Rough figures, taken from calculations and perturbed at random

Formula & Case & Functional & Remark & Ε(+1/0) − E_V [eV] \\
\hline
monoclinic HfO2 & Ti occupying one Hf site and the Sc_Hf substitutional defect on neighbouring sites & approximate HSE06 & the host may rearrange around Sc_Hf–Ti_Hf(+1) & 0.73 \\